Machine-learning estimates for known or invented materials

Calculations on amorphous La49Y39Sr12 oxynitride with 20% N with ML-r2SCAN+rVV10 (remark: a learned potential made the glass) yield a formation energy of -3.13 eV/atom.